Compound; Symmetry; Method; Remark; Predicted band gap [eV]
MgAlCrS4; #74; ML-HSE; -; 2.79
Ba9Ni7Ir8O37; #225; ML-HSE; -; 0.08
Sm2AlB6; #55; ML-HSE; 4f levels left out; 0.00
Ag3Rb(TeO3)2; #164; ML-HSE; -; 3.42
Co3Ni2Ir2; #12; ML-HSE; -; 0.00
V6Ni5Rh2O23; #71; ML-HSE; -; 2.12
BaVAs2; Cmce; ML-DD-r2SCANH with spin-orbit coupling; -; 0.61
AgCa2GaS4; #31; ML-HSE; -; 3.31
Ca6Ta2RuO16; Cmcm; ML-HSE; -; 1.54
NaNpF6; #225; ML-HSE; -; 3.53
RbCrOsO6; #149; ML-HSE; -; 1.46
Cs2MoO2(P2O7); #15; ML-HSE; -; 4.54
SrPaF6; Fm-3m; ML-HSE; -; 3.26
RbTa3NbAg3Cl12O6; P212121; ML-HSE; -; 3.12
Ti3In4H3Se9; #160; ML-HSE; -; 0.87
B14H13N3O4W2; #2; ML-HSE; -; 3.11